Estimated by a model fitted to DFT

BaBiO3(111) [C2/m] on Cu2O(110) [Pn-3m]
functional: ML-r2SCAN+rVV10
interface separation energy: 1.53 J m⁻²

Ba2ZnAs2(010) [Ibam] on OsSi(100) [P2_13]
functional: ML-r2SCAN+rVV10
interface separation energy: 2.27 J m⁻²

ZrS(001) [P4/nmm] on NbSe3(001) [P2_1/m]
functional: ML-r2SCAN+rVV10
interface separation energy: 0.57 J m⁻²

Hf5Te4(100) [I4/m] on Ni(110) [Fm-3m]
functional: ML-r2SCAN+rVV10
interface separation energy: 2.96 J m⁻²